junction between Ba0.5Sr0.5TiO3 and strontium stannate grown on KNb0.75Sb0.25O3(001) by an ML model of a dielectric-dependent hybrid+SOC (remark: this method failed a lab check) → electron barrier from the first layer into the second 0.25 eV
junction between Sr0.5Ca0.5HfO3 and calcium hafnate grown on Ba0.5Ca0.5TiO3(001) by an ML model of a dielectric-dependent hybrid+SOC (remark: this method failed a lab check) → electron barrier from the first layer into the second 0.31 eV
junction between lead titanate and BiGa0.75In0.25O3 grown on KTaO3(001) by an ML model of a dielectric-dependent hybrid+SOC (remark: this method failed a lab check) → electron barrier from the first layer into the second 0.71 eV
β-Al1.25Ga0.75O3/β-Al0.5Ga1.5O3 on β-Al0.75Ga1.25O3(−201) by an ML model of a dielectric-dependent hybrid+SOC (remark: this method failed a lab check) → electron barrier from the first layer into the second -0.72 eV
junction between La0.5Bi0.5Al0.75Sc0.25O3 and Sr0.5Pb0.5Hf0.25Ti0.75O3 grown on Sr0.5Pb0.5Hf0.75Ti0.25O3(001) by an ML model of a dielectric-dependent hybrid+SOC (remark: this method failed a lab check) → electron barrier from the first layer into the second -0.82 eV
junction between Na0.5Ag0.5SbO3 and lead zirconate grown on NaNbO3(001) by an ML model of a dielectric-dependent hybrid+SOC (remark: this method failed a lab check) → electron barrier from the first layer into the second 2.02 eV
junction between potassium niobate and Sr0.5Pb0.5Hf0.5Ti0.5O3 grown on PbTiO3(001) by an ML model of a dielectric-dependent hybrid+SOC (remark: this method failed a lab check) → electron barrier from the first layer into the second 1.46 eV
junction between KTa0.75Sb0.25O3 and Ca0.5Pb0.5SnO3 grown on La0.5Y0.5ScO3(001) by an ML model of a dielectric-dependent hybrid+SOC (remark: this method failed a lab check) → electron barrier from the first layer into the second 0.30 eV
junction between SrZr0.75Ge0.25O3 and LaAl0.5Sc0.5O3 grown on SrTiO3(001) by an ML model of a dielectric-dependent hybrid+SOC (remark: this method failed a lab check) → electron barrier from the first layer into the second 0.63 eV
junction between silver niobate and bismuth indate grown on SrTiO3(001) by an ML model of a dielectric-dependent hybrid+SOC (remark: this method failed a lab check) → electron barrier from the first layer into the second 1.35 eV
β-In0.5Ga1.5O3/β-Al0.5Ga1.5O3 on β-Al0.75Ga1.25O3(−201) by an ML model of a dielectric-dependent hybrid+SOC (remark: this method failed a lab check) → electron barrier from the first layer into the second 0.62 eV
β-AlIn0.25Ga0.75O3/β-Al1.25In0.25Ga0.5O3 on β-Ga2O3(010) by an ML model of a dielectric-dependent hybrid+SOC (remark: this method failed a lab check) → electron barrier from the first layer into the second 0.13 eV